Machine-learning estimates, not calculations

Within ML-predicted hybrid DFT (HSE06), the Cu<sub>i</sub>-Mg<sub>Si</sub> complex in hafnon (HfSiO<sub>4</sub>) is found to have a pair binding energy (energy cost of separating the pair) for Fermi level at the conduction band minimum of -0.22 eV.
Within ML-hybrid DFT (HSE06), the Fe<sub>i</sub>-Pd<sub>Si</sub> complex in c-Si is found to have a pair binding energy (energy cost of separating the pair) for Pd<sub>Si</sub><sup>-</sup> + Fe<sub>i</sub><sup>0</sup> → (Pd<sub>Si</sub>–Fe<sub>i</sub>)<sup>-</sup> of 0.88 eV.
Within surrogate hybrid DFT (HSE06), the Cu<sub>i</sub>-La<sub>Al</sub> complex in corundum (Al<sub>2</sub>O<sub>3</sub>) is found to have a pair binding energy (energy cost of separating the pair) for Fermi level in the middle of the gap of 0.31 eV.
The Cu<sub>i</sub>-Ti<sub>Hf</sub> complex in m-HfO<sub>2</sub> was studied in ML-hybrid DFT (HSE06), where its pair binding energy (energy cost of separating the pair) for Ti<sub>Hf</sub><sup>0</sup> + Cu<sub>i</sub><sup>2+</sup> → (Ti<sub>Hf</sub>–Cu<sub>i</sub>)<sup>2+</sup> equals 0.39 eV.
Within ML-predicted hybrid DFT (HSE06), the Sc<sub>Zn</sub>-Sc<sub>Zn</sub> complex in indium gallium zinc oxide (InGaZnO<sub>4</sub>) (space group #10) (long-range-ordered alloy) is found to have a pair binding energy (energy cost of separating the pair) for Sc<sub>Zn</sub><sup>+</sup> + Sc<sub>Zn</sub><sup>+</sup> → (Sc<sub>Zn</sub>–Sc<sub>Zn</sub>)<sup>2+</sup> of -0.19 eV.
Within ML-predicted hybrid DFT (HSE06), Si on N's site next to interstitial Mn in wurtzite GaN (space group P63mc) is found to have a pair binding energy (energy cost of separating the pair) for Fermi level in the middle of the gap of 2 eV.
The Re<sub>Al</sub>-As<sub>N</sub> complex in wurtzite AlN was studied in ML-estimated hybrid DFT (HSE06), where its pair binding energy (energy cost of separating the pair) for As<sub>N</sub><sup>0</sup> + Re<sub>Al</sub><sup>+</sup> → (As<sub>N</sub>–Re<sub>Al</sub>)<sup>+</sup> equals 0.84 eV.
The V<sub>In</sub>-Zr<sub>Ga</sub> complex in CuAu-I ordered In<sub>0.5</sub>Ga<sub>0.5</sub>As (space group #115) (long-range-ordered alloy) was studied in estimated hybrid DFT (HSE06), where its pair binding energy (energy cost of separating the pair) for Zr<sub>Ga</sub><sup>+</sup> + V<sub>In</sub><sup>-</sup> → (Zr<sub>Ga</sub>–V<sub>In</sub>)<sup>0</sup> equals 0.52 eV.
In on Zn's site next to interstitial Zn in wurtzite ZnO (space group P63mc) was studied in ML-estimated hybrid DFT (HSE06), where its pair binding energy (energy cost of separating the pair) for Fermi level at the valence band maximum equals -1.12 eV.
The Ca<sub>La</sub>-Be<sub>La</sub> complex in hexagonal La<sub>2</sub>O<sub>3</sub> was studied in estimated hybrid DFT (HSE06), where its pair binding energy (energy cost of separating the pair) for Be<sub>La</sub><sup>3-</sup> + Ca<sub>La</sub><sup>-</sup> → (Be<sub>La</sub>–Ca<sub>La</sub>)<sup>4-</sup> equals -0.15 eV.
C on O's site next to interstitial Li in alpha-quartz SiO2 (space group P3221) was studied in ML-predicted hybrid DFT (HSE06), where its pair binding energy (energy cost of separating the pair) for C<sub>O</sub><sup>-</sup> + Li<sub>i</sub><sup>+</sup> → (C<sub>O</sub>–Li<sub>i</sub>)<sup>0</sup> equals 1.79 eV.
The K<sub>i</sub>-Fe<sub>i</sub> complex in sphalerite-type CdTe was studied in estimated hybrid DFT (HSE06), where its pair binding energy (energy cost of separating the pair) for neutral pair from neutral constituents equals 0.13 eV.
The Si<sub>N</sub>-Ag<sub>Si</sub> complex in beta-Si<sub>3</sub>N<sub>4</sub> (space group #176) was studied in estimated hybrid DFT (HSE06), where its pair binding energy (energy cost of separating the pair) for Ag<sub>Si</sub><sup>-</sup> + Si<sub>N</sub><sup>+</sup> → (Ag<sub>Si</sub>–Si<sub>N</sub>)<sup>0</sup> equals 4.79 eV.
The F<sub>i</sub>-Sc<sub>C</sub> complex in 4H-SiC (space group #186) was studied in ML-predicted hybrid DFT (HSE06), where its pair binding energy (energy cost of separating the pair) for Sc<sub>C</sub><sup>-</sup> + F<sub>i</sub><sup>-</sup> → (Sc<sub>C</sub>–F<sub>i</sub>)<sup>2-</sup> equals 0.37 eV.
The Mn<sub>i</sub>-S<sub>As</sub> complex in ZB GaAs was studied in estimated hybrid DFT (HSE06), where its pair binding energy (energy cost of separating the pair) for Fermi level at the valence band maximum equals -0.62 eV.
Within ML-hybrid DFT (HSE06), S on C's site next to interstitial Co in C (space group Fd-3m) is found to have a pair binding energy (energy cost of separating the pair) for Fermi level at the valence band maximum of -2.7 eV.
The Li<sub>i</sub>-V<sub>O</sub> complex in ordered Hf<sub>0.5</sub>Zr<sub>0.5</sub>O<sub>2</sub> (space group #7) (long-range-ordered alloy) was studied in surrogate hybrid DFT (HSE06), where its pair binding energy (energy cost of separating the pair) for V<sub>O</sub><sup>2+</sup> + Li<sub>i</sub><sup>+</sup> → (V<sub>O</sub>–Li<sub>i</sub>)<sup>3+</sup> equals 0 eV.
Within ML-predicted hybrid DFT (HSE06), the Lu<sub>Ga</sub>-In<sub>Ga</sub> complex in beta-Ga<sub>2</sub>O<sub>3</sub> is found to have a pair binding energy (energy cost of separating the pair) for neutral pair from neutral constituents of -0.02 eV.
Within surrogate hybrid DFT (HSE06), the Cl<sub>O</sub>-C<sub>In</sub> complex in c-In<sub>2</sub>O<sub>3</sub> is found to have a pair binding energy (energy cost of separating the pair) for Fermi level in the middle of the gap of 0.65 eV.
Within ML-predicted hybrid DFT (HSE06), S on P's site next to interstitial C in zinc-blende InP (space group F-43m) is found to have a pair binding energy (energy cost of separating the pair) for S<sub>P</sub><sup>+</sup> + C<sub>i</sub><sup>2+</sup> → (S<sub>P</sub>–C<sub>i</sub>)<sup>3+</sup> of -0.74 eV.
The Se<sub>O</sub>-Mg<sub>Zr</sub> complex in baddeleyite (ZrO<sub>2</sub>) was studied in ML-estimated hybrid DFT (HSE06), where its pair binding energy (energy cost of separating the pair) for Mg<sub>Zr</sub><sup>0</sup> + Se<sub>O</sub><sup>4+</sup> → (Mg<sub>Zr</sub>–Se<sub>O</sub>)<sup>4+</sup> equals 2.65 eV.
The Zr<sub>Sn</sub>-Lu<sub>Sn</sub> complex in romarchite (SnO) was studied in ML-estimated hybrid DFT (HSE06), where its pair binding energy (energy cost of separating the pair) for Fermi level at the valence band maximum equals 0.03 eV.
Within ML-estimated hybrid DFT (HSE06), Mn on B's site next to Sr on B's site in h-BN (space group P63/mmc) is found to have a pair binding energy (energy cost of separating the pair) for Mn<sub>B</sub><sup>0</sup> + Sr<sub>B</sub><sup>0</sup> → (Mn<sub>B</sub>–Sr<sub>B</sub>)<sup>0</sup> of 1.72 eV.